Estimates, from a fitted model

For each compound: ML-estimated zero-frequency dielectric constant; ML-estimated thermal conductivity [W/(m K)]; ML-estimated band gap energy [eV]; ML-estimated volume per atom [Å³]; ML-estimated characteristic Debye temperature [K]
Pr2MnCoO6 [P21/c] = 18.0, 2.6, 1.2, 11.6, 410
CaO$_{5}$PdSi = 11.2, 5.0, 2.1, 11.8, 507
iodine monofluoride (IF) = 5.7, 1.2, 2.2, 25, 138
ErSc3Mg4O10 = 15.9, 3.2, 5.6, 11.1, 620
Sr2NdNbSe6 = 25.1, 0.63, 1.1, 26, 225
yttrium nickel oxide (YNi$_{2}$O$_{4}$) = 12.2, 4.0, 1.0, 10.9, 465
As$_{2}$FeMg$_{2}$O$_{8}$ = 7.4, 3.1, 3.1, 12.4, 457
Ba$_{2}$Yb$_{0.7}$Tb$_{0.3}$NbCe$_{0.018}$O$_{6.036}$ = 35.4, 2.7, 3.8, 14.9, 401